Estimated by a model fitted to DFT

ML-r2SCAN+rVV10 gives the cadmium (0001)/Ti-ended Ti₂AlN (0001) (211 MAX type) interface (remark: this method has passed no lab check, and failed one on pairs that react) a work of separation of 3.05 J/m². ML-r2SCAN+rVV10 gives Bi₂Al₄O₉ (001) covered by nickel (100) (remark: this method failed a lab check: work of separation) a work of separation of 1.15 J/m². ML-r2SCAN+rVV10 predicts that copper gallium sulfide (110) covered by scandium monosilicide (010) (remark: this method failed a lab check: work of separation) has a work of separation of 1.62 J/m². ML-r2SCAN+rVV10 gives molybdenum monocarbide (101̄1) covered by molybdenum mononitride (101̄1) a work of separation of 5.65 J/m². ML-r2SCAN+rVV10 gives LaZn₅ (0001) covered by palladium ditelluride (0001) a work of separation of 1.6 J/m². ML-r2SCAN+rVV10 gives CZTSe (001) covered by bcc tungsten (100) (remark: this method failed a lab check: work of separation) a work of separation of 3.31 J/m². ML-r2SCAN+rVV10 predicts that KHoS₂ (101̄4) covered by scandium diboride (101̄1) (remark: this method failed a lab check: work of separation) has a work of separation of 1.2 J/m². ML-r2SCAN+rVV10 predicts that Fm-3m TaN(100) on P42/mnm RuIn3(001) (remark: this method failed a lab check: work of separation) has a work of separation of 1.77 J/m². ML-r2SCAN+rVV10 gives nickel germanide (011) covered by LaZn (100) a work of separation of 2.78 J/m². ML-r2SCAN+rVV10 gives rubidium telluride (110) covered by phosphorus pentoxide (100) a work of separation of 0.32 J/m². ML-r2SCAN+rVV10 gives P6/mmm NbAu2(10-10) on P4/nmm BaHBr(001) (remark: this method failed a lab check: work of separation) a work of separation of 1 J/m². ML-r2SCAN+rVV10 predicts that I4/mmm ZrAl3(001) on I4/mmm NbPd3(001) has a work of separation of 5.17 J/m². ML-r2SCAN+rVV10 gives Cu₃Al (100) covered by chromium monoboride (021) a work of separation of 4.17 J/m². ML-r2SCAN+rVV10 predicts that the rhodium (001)/Al-ended Ti₂AlC (0001) (211 MAX type) interface (remark: this method has passed no lab check, and failed one on pairs that react) has a work of separation of 5.66 J/m². ML-r2SCAN+rVV10 predicts that MgPd (111) covered by NdCd (110) has a work of separation of 2.48 J/m². ML-r2SCAN+rVV10 gives LiPd (101̄1) covered by titanium diboride (101̄1) a work of separation of 2.65 J/m².